Calculated results with some random noise added

| Compound | Symmetry | Case | Functional | Remark | Result |
|---|---|---|---|---|---|
| 4H-SiC | - | Ge_Si substitutional defect adjacent to Be at a site normally held by Si | approximate HSE06 | - | ε(0/-1) − E_V -0.03 eV |
| zinc-blende BAs | - | nearest-neighbour configuration of Si substituting for B and H at an interstitial site | approximate HSE06 | - | binding energy (positive if they attract) (Fermi level at the valence band's top) -0.56 eV |
| β-Ga2O3 | - | Sn_Ga with a neighbouring V_Ga with charge -2 | approximate r2SCAN | r2SCAN's barrier changed by -0.33 eV from the smaller supercell to the larger, so it may not be converged in the cell's size | energy barrier for diffusion (excluding formation) (along [0 1 0]) 2.51 eV |
| Ta | Im-3m | Si_Ta–V_Ta pair, bcc | approximate r2SCAN | - | migration barrier (in all three dimensions) 1.28 eV |
| diamond | - | Sn(i) [0], unpaired electrons: 2 | approximate HSE06 | If the spin changes on the way, to 0 unpaired electrons, the barrier in r2SCAN could be as low as 5.76 eV; If the spin changes on the way, to 0 unpaired electrons, the barrier in HSE06 could be as low as 5.79 eV; In r2SCAN, in the smaller cell, this record's own spin lies at only 5.92 eV at the highest saddle of the path with 0 unpaired electrons | migration barrier (in all three dimensions) 7.24 eV |
| alpha-quartz SiO2 | P3221 | S on the O site | approximate HSE06 | - | thermodynamic charge transition level (+1/0) from the valence band 1.53 eV |
| zinc-blende GaSb | - | Te_Sb substitutional defect and Zn at a site normally held by Ga side by side | approximate HSE06 | - | association energy for Te_Sb(+1) + Zn_Ga(-1) → Te_Sb–Zn_Ga(0) 0.38 eV |
| GaP | F-43m | B interstitial with charge -1, zinc-blende | approximate HSE06 | - | hopping barrier for long-range diffusion (in all three dimensions) 0.78 eV |
| hexagonal La2O3 | P-3m1 | Si atom occupying a La site next to an O atom at an interstitial site | approximate HSE06 | - | +2/+1 level below the conduction band minimum 3.7 eV |
| polar orthorhombic HfO2 | - | nearest-neighbor pair of La at a Hf site and an Al atom occupying a Hf site | approximate HSE06 | the host may rearrange around Al_Hf–La_Hf(0) | binding energy (positive if they attract) (Al_Hf(0) + La_Hf(0) → Al_Hf–La_Hf(0)) 1.53 eV |
| HfZrO4 | Pc | N on O's site next to Sc on Hf's site, an ordered alloy | approximate HSE06 | - | binding energy for N_O(+2) + Sc_Hf(-1) → N_O–Sc_Hf(+1) 0.74 eV |
| θ-Al2O3 | - | Ga in place of one Al atom next to the Al vacancy | approximate HSE06 | - | E(+1/0) − E_VBM 0.69 eV |
| diamond cubic Si | - | N atom at an interstitial site beside Sb substituting for Si | approximate HSE06 | - | E_C − ε(+1/0) 0.86 eV |
| zincite (ZnO) | - | substitutional In on the Zn sublattice beside Al on the Zn site | approximate HSE06 | - | equilibrium binding energy at mid-gap -0.84 eV |
| zinc-blende InP | - | extra H atom between lattice sites directly beside Mg at a site normally held by In | approximate HSE06 | - | stabilization energy of the pair in Mg_In(-1) + H_i(+1) → Mg_In–H_i(0) 0.5 eV |
| 2H-MoS2 | - | 1NN complex of W occupying one Mo site with substitutional O on the S site | approximate HSE06 | - | neutral complex dissociation energy 0.33 eV |
| 2H-WS2 | P63/mmc | N_S-V_S complex | approximate HSE06 | - | pair binding energy at total charge 0 0.45 eV |
| zinc-blende GaAs | F-43m | nearest-neighbour configuration of the As monovacancy and O substituting for As | approximate HSE06 | O_As–v_As(-2) can rearrange into a lower defect; the host may rearrange around O_As–v_As(-2); O_As–v_As can rearrange into a lower defect; the host may rearrange around O_As(-1); v_As can rearrange into a lower defect | association energy for O_As(-1) + v_As(-1) → O_As–v_As(-2) 0.4 eV |
| wurtzite GaN | - | substitutional sulfur on the nitrogen sublattice next to interstitial nitrogen | approximate HSE06 | - | binding energy (attraction positive) for S_N(+1) + N_i(0) → S_N–N_i(+1) -1.07 eV |
| cuprite Cu2O | - | Cl substituting for O next to substitutional Zn on the Cu sublattice | approximate HSE06 | the host may rearrange around Cl_O(-1) | reaction energy gain for Cl_O(-1) + Zn_Cu(+1) → Cl_O–Zn_Cu(0) 1.17 eV |
| monoclinic ZrO2 | - | N_O substitution paired with interstitial F | approximate HSE06 | N_O–F_i(+6) can rearrange into a lower defect; the host may rearrange around N_O–F_i(+6); N_O–F_i(+6) may not be converged; N_O–F_i can rearrange into a lower defect; F_i(+1) can rearrange into a lower defect; F_i can rearrange into a lower defect | Fermi-level-dependent binding energy at the host's own trapped hole's level 1.59 eV |
| rhombohedral perovskite LaAlO3 | - | nearest-neighbor pair of a V_Al vacancy and a Si_Al substitution | approximate HSE06 | - | binding energy at E_F = mid-gap 0.78 eV |
| WSe2 | - | interstitial Pd atoms carrying total charge 0, bulk 2H | approximate r2SCAN | - | migration barrier (within the (0 0 1) plane) 0.8 eV |
| NiSi2 | - | substitutional As on the Si sublattice diffusing with a Si vacancy, fluorite-type | approximate r2SCAN | - | diffusion barrier (in all three dimensions) 1.48 eV |
| tetragonal SrTiO3 | - | vacancy left by a missing O atom next to the Fe-on-Ti substitution | approximate HSE06 | sensitive to the host's soft mode; the perfect host can distort, which the reference lacks | binding energy (Fermi level at the conduction band's bottom) 0.44 eV |
| zinc-blende ZnSe | - | In-on-Zn substitution adjacent to one H atom in an interstitial position | approximate HSE06 | - | pair binding energy at total charge +2 -0.54 eV |
| hexagonal BN | - | complex of a Be_B substitution and Be substituting for B | approximate HSE06 | - | stabilization energy of the pair in Be_B(0) + Be_B(0) + h⁺ → Be_B–Be_B(+1) 0.58 eV |
| alpha-BeO | - | Li on Be's site next to a vacancy of O | approximate HSE06 | - | complex binding energy, Li_Be(-1) + v_O(0) → Li_Be–v_O(-1) 0.14 eV |
| ZnTe | - | vacancy-assisted Sn on Zn sites (with V_Zn) with charge 0, zinc-blende | approximate HSE06 | - | activation energy for migration (in all three dimensions) 1.45 eV |